Calculated results with some random noise added

formula  symmetry  system  theory  remark  result
HfZrO4 (hafnium zirconium oxide)  Pc  Va_{Hf}–Si_{Hf} pair, an ordered alloy  approximate HSE  the host may rearrange around Si_Hf–v_Hf(0); the host may rearrange around Si_Hf–v_Hf(-1)  acceptor ionization energy (0/-) 1.92 eV
beta-SiC  -  N_{C}–B_{C} pair  approximate HSE  -  complex binding energy ((B_{C}-N_{C}) (q = 0) formed from B_{C} (q = -1) + N_{C} (q = +1), positive means attraction) 0.89 eV
zircon (ZrSiO4)  -  P_{Si}–N_{O} pair  approximate HSE  -  (+/0) CTL above the VBM 1.76 eV
hexagonal BN  -  Sn_{i} diffusion, charge state 0, unpaired electrons: 2  approximate HSE  -  E_mig within the (0 0 1) plane 0.05 eV